CsKAg2Ir2F12 (space group P312)
functional: ML-DFT-HSE06
predicted Eg: 2.04 eV

YAgLa2S5 (space group C2/m, no. 12)
functional: ML-DFT-HSE06
predicted Eg: 1.68 eV

Al4Ag2Hg2Se2S7 (space group Cc, no. 9)
functional: ML-DFT-HSE06
predicted Eg: 2.27 eV

Sr2Ag5ScS6 (space group P63/mmc, no. 194)
functional: ML-DFT-HSE06
predicted Eg: 2.14 eV

Cd3SbF7 (space group Cm, no. 8)
functional: ML-DFT-HSE06
predicted Eg: 3.11 eV

In2GeO2N2 (space group P2/c)
functional: ML-DD-r2SCANH with spin-orbit coupling
predicted Eg: 2.17 eV

Na3BiO3 (space group I-43m)
functional: ML-DFT-HSE06
predicted Eg: 4.12 eV

Y16Fe15AlO48 (space group P-1, no. 2)
functional: ML-DFT-HSE06
predicted Eg: 2.96 eV

Li3Bi3Te2O12 (space group Ia-3d)
functional: ML-DFT-HSE06
predicted Eg: 4.38 eV

Mg15Ga2Ag6Sb12As2 (space group Cmm2, no. 35)
functional: ML-DFT-HSE06
predicted Eg: 0.57 eV

TmY2O3BrCl2 (space group P-3m1, no. 164)
functional: ML-HSE06+D3
remark: 4f levels left out
predicted Eg: 5.00 eV

LuMnZnSb3O7 (space group P-1, no. 2)
functional: ML-DFT-HSE06
predicted Eg: 1.84 eV

NiN2O2F4 (space group Pnnm, no. 58)
functional: ML-DFT-HSE06
predicted Eg: 2.83 eV

TiO2(CO2) (space group P-1, no. 2)
functional: ML-DFT-HSE06
predicted Eg: 4.18 eV

Cu4MnS5 (space group P-43m, no. 215)
functional: ML-DFT-HSE06
predicted Eg: 0.00 eV

Sr2Zr3AgTe3O18 (space group P312, no. 149)
functional: ML-G0W0 with spin-orbit coupling
predicted Eg: 2.39 eV